Estimated by a model fitted to DFT

Mg(0001)/YPt3(110) interface by surrogate r²SCAN+rVV10 → ideal work of separation 3.7 J m⁻²
Pd(111)/Al-terminated 312 MAX-type Ti3AlC2(0001) by surrogate r²SCAN+rVV10 (remark: this method has passed no lab check, and failed one on pairs that react) → ideal work of separation 4.7 J m⁻²
ZnAs(010)/KLaO2(10-14) interface by surrogate r²SCAN+rVV10 → ideal work of separation 0.8 J m⁻²
Cs2PtCl6(111)/V2O5(001) interface by surrogate r²SCAN+rVV10 → ideal work of separation 0.2 J m⁻²
VRh3(111)/CoSn2(100) interface by surrogate r²SCAN+rVV10 → ideal work of separation 2.8 J m⁻²
RuAl(100)/Ni(111) interface by surrogate r²SCAN+rVV10 → ideal work of separation 4.8 J m⁻²
Hf5Si3(10-10)/Ga2Te5(101) interface by surrogate r²SCAN+rVV10 (remark: this method failed a lab check: work of separation) → ideal work of separation 2.7 J m⁻²
Tl(0001)/Ta-terminated ε-Fe2N-type Ta2N(10−11) by surrogate r²SCAN+rVV10 (remark: this method has passed no lab check, and failed one on pairs that react) → ideal work of separation 2.4 J m⁻²
Cmcm YSi(010) on I4/mcm CsN3(112) by surrogate r²SCAN+rVV10 (remark: this method failed a lab check: work of separation) → ideal work of separation 1.1 J m⁻²
I4/mcm Zr2Ni(101) on Fm-3m Cu(100) by surrogate r²SCAN+rVV10 → ideal work of separation 3.5 J m⁻²
TaS3(10-1)/SiTe2(0001) interface by surrogate r²SCAN+rVV10 → ideal work of separation 0.2 J m⁻²
Ba(110)/fluorite-type CaF2(111) by surrogate r²SCAN+rVV10 (remark: this method failed a lab check: a work of adhesion's change between two substrates) → ideal work of separation 0.4 J m⁻²